Machine-learning estimates, not calculations

## orthorhombic Sr2Si(100)/SiO2(001) (I-42d) interface
ML-estimated r2SCAN+rVV10 results
work of interfacial separation: 3.1 J/m²

## cubic LaCd(110)/orthorhombic SrIn2O4(100) interface
ML-estimated r2SCAN+rVV10 results
remark: this method failed a lab check: work of separation
work of interfacial separation: 3.1 J/m²

## cubic ZrIr3(110)/hexagonal Hf(10-11) interface
ML-estimated r2SCAN+rVV10 results
work of interfacial separation: 6.2 J/m²

## hexagonal Nb2GaC(0001)/tetragonal ZnGeP2(100) interface
ML-estimated r2SCAN+rVV10 results
remark: this method failed a lab check: work of separation
work of interfacial separation: 3.6 J/m²

## orthorhombic ScGe2(010)/hexagonal WN(0001) interface
ML-estimated r2SCAN+rVV10 results
work of interfacial separation: 4.5 J/m²

## orthorhombic BaCl2(001)/orthorhombic SrCaSi(001) interface
ML-estimated r2SCAN+rVV10 results
work of interfacial separation: 1 J/m²

## cubic SrMg(111)/cubic Cu(111) interface
ML-estimated r2SCAN+rVV10 results
work of interfacial separation: 2.1 J/m²

## tetragonal CdSnAs2(110)/cubic NaH(100) interface
ML-estimated r2SCAN+rVV10 results
work of interfacial separation: 0.3 J/m²

## cubic BaMoO3(100)/cubic CdO(100) interface
ML-estimated r2SCAN+rVV10 results
remark: this method failed a lab check: work of separation
work of interfacial separation: 1.8 J/m²

## cubic LaH2(110)/tetragonal Pt2Si(100) interface
ML-estimated r2SCAN+rVV10 results
work of interfacial separation: 2 J/m²

## Pm-3m YAg(110) on I-42d CuAlTe2(001)
ML-estimated r2SCAN+rVV10 results
remark: this method failed a lab check: work of separation
work of interfacial separation: 1.7 J/m²

## cubic Cu(100)/HfO2(110) (Pca21) interface
ML-estimated r2SCAN+rVV10 results
remark: this method failed a lab check: work of separation
work of interfacial separation: 1.5 J/m²

## Fd-3m YNi2(100) on Fm-3m Pb(110)
ML-estimated r2SCAN+rVV10 results
work of interfacial separation: 2.1 J/m²

## tetragonal NbAs(101)/tetragonal Ta3B2(100) interface
ML-estimated r2SCAN+rVV10 results
work of interfacial separation: 3.7 J/m²

## orthorhombic SrSn(010)/orthorhombic Ca2GeO4(100) interface
ML-estimated r2SCAN+rVV10 results
remark: this method failed a lab check: work of separation
work of interfacial separation: 1 J/m²

## hexagonal Mg(10-10)/orthorhombic WTe2(001) interface
ML-estimated r2SCAN+rVV10 results
work of interfacial separation: 0.6 J/m²